Machine-learning estimates for possibly hypothetical materials.

With ML-DFT-r2SCAN, we obtain for Rh2ScIn in P4/mmm a shear-wave speed c_s of 2.8 km/s.
With ML-r2SCAN+rVV10, we obtain for Ca2SnO4 in No. 14 a shear-wave speed c_s of 3.4 km/s.